{"formula": "LaGa0.25Sc0.75O3/SrTiO3 on BaTiO3(001)", "xc": "an ML model of a dielectric-dependent hybrid+SOC", "remark": "this method failed a lab check", "valence-band edge of the first layer above that of the second layer [eV]": -0.31}
{"formula": "β-(AlxIn1−x)2O3 (x = 0.75)/β-(InxGa1−x)2O3 (x = 0.375) grown on β-Al0.75In0.5Ga0.75O3(−201)", "xc": "an ML model of a dielectric-dependent hybrid+SOC", "remark": "this method failed a lab check", "valence-band edge of the first layer above that of the second layer [eV]": -0.56}
{"formula": "β-(InxGa1−x)2O3 (x = 0.125)/β-(AlxGa1−x)2O3 (x = 0.375) grown on β-Al0.75Ga1.25O3(001)", "xc": "an ML model of a dielectric-dependent hybrid+SOC", "remark": "this method failed a lab check", "valence-band edge of the first layer above that of the second layer [eV]": 0.11}
{"formula": "Ca0.5Pb0.5Zr0.5Sn0.5O3/barium titanate grown on KTaO3(001)", "xc": "an ML model of a dielectric-dependent hybrid+SOC", "remark": "this method failed a lab check", "valence-band edge of the first layer above that of the second layer [eV]": 0.64}
{"formula": "CaxPb1−xHfO3 (x = 0.5)/Y0.5Bi0.5Sc0.75Lu0.25O3 grown on Ca0.5Pb0.5HfO3(001)", "xc": "an ML model of a dielectric-dependent hybrid+SOC", "remark": "this method failed a lab check", "valence-band edge of the first layer above that of the second layer [eV]": 0.07}
{"formula": "lead titanate/sodium niobate grown on SrSn0.25Ti0.75O3(001)", "xc": "an ML model of a dielectric-dependent hybrid+SOC", "remark": "this method failed a lab check", "valence-band edge of the first layer above that of the second layer [eV]": 1.17}
{"formula": "β-Al0.25In0.5Ga1.25O3/β-Al1.25In0.5Ga0.25O3 grown on β-Al1.25In0.25Ga0.5O3(001)", "xc": "an ML model of a dielectric-dependent hybrid+SOC", "remark": "this method failed a lab check", "valence-band edge of the first layer above that of the second layer [eV]": 0.31}
{"formula": "PbZrxHf1−xO3 (x = 0.25)/SrxPb1−xHfO3 (x = 0.5) grown on CaZr0.75Ti0.25O3(001)", "xc": "an ML model of a dielectric-dependent hybrid+SOC", "remark": "this method failed a lab check", "valence-band edge of the first layer above that of the second layer [eV]": -0.01}
{"formula": "β-(AlxGa1−x)2O3 (x = 0.625)/β-Al1.5In0.25Ga0.25O3 grown on β-Al0.25Ga1.75O3(010)", "xc": "an ML model of a dielectric-dependent hybrid+SOC", "remark": "this method failed a lab check", "valence-band edge of the first layer above that of the second layer [eV]": 0.13}
{"formula": "YScO3/SrSnO3 on LaScO3(001)", "xc": "an ML model of a dielectric-dependent hybrid+SOC", "remark": "this method failed a lab check", "valence-band edge of the first layer above that of the second layer [eV]": 0.77}
{"formula": "SrZrxSn1−xO3 (x = 0.25)/calcium stannate grown on Ba0.5Sr0.5Zr0.75Sn0.25O3(001)", "xc": "an ML model of a dielectric-dependent hybrid+SOC", "remark": "this method failed a lab check", "valence-band edge of the first layer above that of the second layer [eV]": 0.07}
{"formula": "BaTixGe1−xO3 (x = 0.5)/lanthanum scandate grown on LaScO3(001)", "xc": "an ML model of a dielectric-dependent hybrid+SOC", "remark": "this method failed a lab check", "valence-band edge of the first layer above that of the second layer [eV]": 0.19}
{"formula": "BaxPb1−xHfO3 (x = 0.5)/CaZrxTi1−xO3 (x = 0.75) grown on AgNbO3(001)", "xc": "an ML model of a dielectric-dependent hybrid+SOC", "remark": "this method failed a lab check", "valence-band edge of the first layer above that of the second layer [eV]": 0.88}
{"formula": "silver niobate/AgTaxSb1−xO3 (x = 0.5) grown on LaAlO3(001)", "xc": "an ML model of a dielectric-dependent hybrid+SOC", "remark": "this method failed a lab check", "valence-band edge of the first layer above that of the second layer [eV]": 0.65}
{"formula": "NaTa0.5Sb0.5O3/SrGeO3 on SrTiO3(001)", "xc": "an ML model of a dielectric-dependent hybrid+SOC", "remark": "this method failed a lab check", "valence-band edge of the first layer above that of the second layer [eV]": -0.76}
{"formula": "SrxCa1−xSnO3 (x = 0.5)/lanthanum aluminate grown on KTaO3(001)", "xc": "an ML model of a dielectric-dependent hybrid+SOC", "remark": "this method failed a lab check", "valence-band edge of the first layer above that of the second layer [eV]": -0.81}
{"formula": "β-AlxIn1−xGaO3 (x = 0.75)/β-(AlxGa1−x)2O3 (x = 0.375) grown on β-Al1.25Ga0.75O3(001)", "xc": "an ML model of a dielectric-dependent hybrid+SOC", "remark": "this method failed a lab check", "valence-band edge of the first layer above that of the second layer [eV]": 0.09}
{"formula": "sodium tantalate/lead hafnate grown on SrZr0.25Hf0.75O3(001)", "xc": "an ML model of a dielectric-dependent hybrid+SOC", "remark": "this method failed a lab check", "valence-band edge of the first layer above that of the second layer [eV]": -0.70}
{"formula": "β-(AlxGa1−x)2O3 (x = 0.25)/β-(AlxGa1−x)2O3 (x = 0.625) grown on β-Ga2O3(001)", "xc": "an ML model of a dielectric-dependent hybrid+SOC", "remark": "this method failed a lab check", "valence-band edge of the first layer above that of the second layer [eV]": 0.21}
{"formula": "β-(InxGa1−x)2O3 (x = 0.25)/β-AlInxGa1−xO3 (x = 0.5) grown on β-Al0.5In0.25Ga1.25O3(001)", "xc": "an ML model of a dielectric-dependent hybrid+SOC", "remark": "this method failed a lab check", "valence-band edge of the first layer above that of the second layer [eV]": 0.12}
{"formula": "potassium tantalate/lead metastannate grown on SrHf0.5Ge0.5O3(001)", "xc": "an ML model of a dielectric-dependent hybrid+SOC", "remark": "this method failed a lab check", "valence-band edge of the first layer above that of the second layer [eV]": -0.62}
{"formula": "Ba0.5Sr0.5Zr0.5Sn0.5O3/Ba0.5Pb0.5Zr0.5Hf0.5O3 grown on Ba0.5Pb0.5Zr0.5Hf0.5O3(001)", "xc": "an ML model of a dielectric-dependent hybrid+SOC", "remark": "this method failed a lab check", "valence-band edge of the first layer above that of the second layer [eV]": -0.91}
{"formula": "sodium antimonate/lead metagermanate grown on SrSnO3(001)", "xc": "an ML model of a dielectric-dependent hybrid+SOC", "remark": "this method failed a lab check", "valence-band edge of the first layer above that of the second layer [eV]": -1.33}
{"formula": "Sr0.5Ca0.5SnO3/NaSbO3 on SrTiO3(001)", "xc": "an ML model of a dielectric-dependent hybrid+SOC", "remark": "this method failed a lab check", "valence-band edge of the first layer above that of the second layer [eV]": 0.15}